{"compound": "Rb₂BiBr₅", "space_group": "Pnma, no. 62", "method": "ML-r2SCAN+rVV10", "E_form (SOC) [eV atom⁻¹]": -1.42}
{"compound": "Cs₃NpSe₂S₂", "space_group": "C2, no. 5", "method": "ML-HSE06", "predicted min. direct gap [eV]": 1.49}